Values estimated by a neural network for known or invented materials (not calculations).

When hexagonal MgSi<sub>4</sub>C<sub>4</sub> in P-6m2, no. 187 is calculated with ML-r2SCAN meta-GGA, the electronic dielectric permittivity ε<sub>el</sub> (r2SCAN meta-GGA) is 7.32.
We ran ML-r2SCAN+rVV10 on triclinic Ba<sub>2</sub>HfAlSiAg<sub>2</sub>Se<sub>8</sub> in P-1, no. 2 and found that its G-modulus is 18.7 GPa.